Estimated by a model fitted to DFT

We ran ML-r2SCAN+rVV10 on orthorhombic Cr3C2(001) covered by tetragonal Mo2N(101) and found that its work of separation is 5.07 J/m². We ran ML-r2SCAN+rVV10 on P63/mmc C(0001) on Pm-3m BaZrO3(100) (remark: this method failed a lab check: work of separation) and found that its work of separation is 0.53 J/m². When orthorhombic LiC(112) covered by hexagonal Ti2AlN(0001) is calculated with ML-r2SCAN+rVV10 (remark: this method failed a lab check: work of separation), the work of separation is 2.85 J/m². When hexagonal NbSe2(0001) covered by cubic TiRu(110) is calculated with ML-r2SCAN+rVV10, the work of separation is 2.61 J/m². We ran ML-r2SCAN+rVV10 on tetragonal BiOBr(001) covered by W(110) (Im-3m) (remark: this method failed a lab check: work of separation) and found that its work of separation is 0.45 J/m². When cubic SmRh(111) covered by cubic V(111) is calculated with ML-r2SCAN+rVV10, the work of separation is 4.24 J/m². When cubic MgO(100) covered by orthorhombic YGe(001) is calculated with ML-r2SCAN+rVV10 (remark: this method failed a lab check: work of separation), the work of separation is 0.63 J/m². We ran ML-r2SCAN+rVV10 on hexagonal HfB2(10-11) covered by cubic MgPd(111) and found that its work of separation is 2.99 J/m². We ran ML-r2SCAN+rVV10 on monoclinic LaTaO4(100) covered by TaN(10-11) (P-62m) (remark: this method failed a lab check: work of separation) and found that its work of separation is 1.56 J/m². We ran ML-r2SCAN+rVV10 on orthorhombic SrCaSi(001) covered by tetragonal CuBSe2(101) and found that its work of separation is 1.58 J/m². When monoclinic Ga2O3(100) covered by orthorhombic TiGe2(111) is calculated with ML-r2SCAN+rVV10 (remark: this method failed a lab check: work of separation), the work of separation is 0.43 J/m². When Fm-3m Pt(111) on R-3c Cr2O3(10-11) is calculated with ML-r2SCAN+rVV10 (remark: this method failed a lab check: work of separation), the work of separation is 1.82 J/m². When monoclinic TaSe3(10-1) covered by hexagonal Be(0001) is calculated with ML-r2SCAN+rVV10, the work of separation is 0.38 J/m². When cubic YbHg(100) covered by orthorhombic LaRh(010) is calculated with ML-r2SCAN+rVV10, the work of separation is 1.74 J/m². When tetragonal In(001) covered by tetragonal W2B(101) is calculated with ML-r2SCAN+rVV10, the work of separation is 2.79 J/m². We ran ML-r2SCAN+rVV10 on the BaO-terminated cubic perovskite-type BaZrO3(001)/Cu3Au(111) interface (remark: this method failed a lab check: a work of adhesion's change between two substrates) and found that its work of separation is 0.93 J/m². When tetragonal Ti4O5(001) covered by hexagonal Zr(0001) is calculated with ML-r2SCAN+rVV10, the work of separation is 3.07 J/m². When cubic HoNiSb(110) covered by cubic CdTe(110) is calculated with ML-r2SCAN+rVV10, the work of separation is 1.45 J/m². We ran ML-r2SCAN+rVV10 on tetragonal Co2B(101) covered by tetragonal WSi2(001) and found that its work of separation is 4.46 J/m². When R-3 La4Ti3O12(10-14) on P4/nmm BiOCl(001) is calculated with ML-r2SCAN+rVV10, the work of separation is 0.35 J/m². We ran ML-r2SCAN+rVV10 on rhombohedral MnTiO3(0001) covered by cubic ZrB12(111) (remark: this method failed a lab check: work of separation) and found that its work of separation is 1.8 J/m². When cubic Co2MnGe(110) covered by hexagonal Sc5Si3(10-10) is calculated with ML-r2SCAN+rVV10, the work of separation is 3.58 J/m². When P63/mmc Ti2GaN(10-11) on P63/mmc AlTi4N3(0001) is calculated with ML-r2SCAN+rVV10, the work of separation is 4.19 J/m². We ran ML-r2SCAN+rVV10 on I4/mcm Ir3Si(101) on Fm-3m Pt(100) and found that its work of separation is 4.66 J/m². We ran ML-r2SCAN+rVV10 on P63/mmc Nb2AlC(0001) on P-62m Pd2Si(0001) and found that its work of separation is 4.38 J/m². When P-6m2 MoP(10-11) on F-43m GaSb(110) is calculated with ML-r2SCAN+rVV10 (remark: this method failed a lab check: work of separation), the work of separation is 1.92 J/m². When Fd-3m HfW2(111) on I4/mmm Sr4As2O(101) is calculated with ML-r2SCAN+rVV10 (remark: this method failed a lab check: work of separation), the work of separation is 2.01 J/m². We ran ML-r2SCAN+rVV10 on R-3m MgCN2(01-12) on R-3m NaHF2(01-12) and found that its work of separation is 0.92 J/m². We ran ML-r2SCAN+rVV10 on P-3m1 PtSe2(0001) on Cmce LaOS(111) (remark: this method failed a lab check: work of separation) and found that its work of separation is 0.5 J/m². We ran ML-r2SCAN+rVV10 on trigonal GeO2(10-10) covered by cubic HoRh(110) (remark: this method failed a lab check: work of separation) and found that its work of separation is 3.51 J/m². We ran ML-r2SCAN+rVV10 on the tugarinovite-type WO2(100)/Pt3Sn(111) interface (remark: this method has passed no lab check, and failed one on pairs that react) and found that its work of separation is 1.9 J/m². When orthorhombic Ca3GeO(121) covered by tetragonal Ti2N(110) is calculated with ML-r2SCAN+rVV10 (remark: this method failed a lab check: work of separation), the work of separation is 1.95 J/m².